# ML estimates for real and hypothetical materials (not simulated directly)

Sr5Dy2Ir [C2/m] | ML-DFT (PBEsol) | bulk modulus: 17.3 GPa
C10H8N2O7P2Sn3 [P-1] | ML-r2SCAN+rVV10 | bulk modulus: 18.8 GPa